formula, symmetry, method, remark, result
AuPdHfMg, "F-43m, cubic", ML-r²SCAN, -, bulk modulus 135 GPa
SrLaCuO5B, "P4bm, tetragonal", "ML-r2SCAN, quasi-harmonic to first order", -, mean linear thermal expansion at 300 K by r2SCAN 11.7 10⁻⁶/K
amorphous Si0.82Ca0.18O1.46N0.24, -, ML-r²SCAN, a learned potential made the glass, static dielectric constant 6.18
RhGa on ZnO(10-10), -, ML-r2SCAN with HSE06 band edges, this method failed a lab check, electron barrier 0.01 eV
monolayer WSi2N4 on Ca2N, -, ML-r2SCAN+rVV10, -, unrelaxed work of separation 0.77 J/m²
amorphous Si0.74Al0.16B0.1O0.28N1.06, -, ML-r2SCAN with HSE06's shift, a learned potential made the glass; this method failed a lab check, predicted Tauc gap 4.68 eV
amorphous Nb55C34Sr11 oxide, -, ML-r²SCAN, a learned potential made the glass, static dielectric constant 15.3
F-43m CdSe(111)A on P63mc ZnS(0001)A [4H polytype], -, ML-r2SCAN+rVV10 with HSE06 band edges, -, valence offset (film less substrate) 0.45 eV